Surrogate-model predictions

ML-estimated r²SCAN+rVV10 run on Pm-3m YB6(110) on P21/m HfTe3(001) finished: work per unit area to separate the interface into two free surfaces = 1.3 J/m^2
ML-estimated r²SCAN+rVV10 run on tetragonal CdAs2(100) on rhombohedral LaCuO2(11-20) finished: work per unit area to separate the interface into two free surfaces = 0.76 J/m^2
ML-estimated r²SCAN+rVV10 run on P-3m1 Ti2O(10-10) on Immm Na2PtO2(011) (remark: this method failed a lab check: work of separation) finished: work per unit area to separate the interface into two free surfaces = 1.43 J/m^2
ML-estimated r²SCAN+rVV10 run on Sc(0001)/Zr-terminated aluminium diboride-structured ZrB2(0001) interface (remark: this method has passed no lab check, and failed one on pairs that react) finished: reversible work per unit area to separate the interface into two free surfaces = 3.41 J/m^2
ML-estimated r²SCAN+rVV10 run on Nb(110)/tugarinovite-structured WO2(111) interface (remark: this method has passed no lab check, and failed one on pairs that react) finished: reversible work per unit area to separate the interface into two free surfaces = 3.11 J/m^2
ML-estimated r²SCAN+rVV10 run on tetragonal PdHg(101) on A-type Nd2O3(01-11) (remark: this method failed a lab check: work of separation) finished: work per unit area to separate the interface into two free surfaces = 0.92 J/m^2
ML-estimated r²SCAN+rVV10 run on cubic NbC(100) on hexagonal Zr(0001) finished: work per unit area to separate the interface into two free surfaces = 3.57 J/m^2
ML-estimated r²SCAN+rVV10 run on Fm-3m TaC(100) on P4/mmm PdHg(101) finished: work per unit area to separate the interface into two free surfaces = 2.01 J/m^2
ML-estimated r²SCAN+rVV10 run on Ce(111)/SiO2(001) (α-cristobalite type) interface (remark: this method failed a lab check: a work of adhesion's change between two substrates) finished: reversible work per unit area to separate the interface into two free surfaces = 2.83 J/m^2
ML-estimated r²SCAN+rVV10 run on cubic Cu3VS4(110) on tetragonal TlAlF4(001) finished: work per unit area to separate the interface into two free surfaces = 0.41 J/m^2
ML-estimated r²SCAN+rVV10 run on monoclinic Ni3Sn4(100) on rhombohedral CaCN2(11-20) (remark: this method failed a lab check: work of separation) finished: work per unit area to separate the interface into two free surfaces = 1.1 J/m^2
ML-estimated r²SCAN+rVV10 run on D0a TaNi3(010) on β′-NbRu(101) finished: work per unit area to separate the interface into two free surfaces = 5.22 J/m^2
ML-estimated r²SCAN+rVV10 run on rhombohedral RbSmO2(0001) on cubic Ge(111) finished: work per unit area to separate the interface into two free surfaces = 0.5 J/m^2
ML-estimated r²SCAN+rVV10 run on C2/m As2Te3(201) on F-43m ZnS(110) finished: work per unit area to separate the interface into two free surfaces = 0.24 J/m^2
ML-estimated r²SCAN+rVV10 run on cubic La(100) on hcp Er(10-10) finished: work per unit area to separate the interface into two free surfaces = 1.88 J/m^2
ML-estimated r²SCAN+rVV10 run on trigonal AlPO4(0001) on cubic SrCl2(111) finished: work per unit area to separate the interface into two free surfaces = 0.89 J/m^2